Machine-learning estimates, not calculations

formula	space group	system	functional	remark	transition level above valence band (+1/0) [eV]
4H-SiC	P63mc	Lu on Si's site next to interstitial K	ML-predicted DFT-HSE06	shallow levels aren't counted	0.44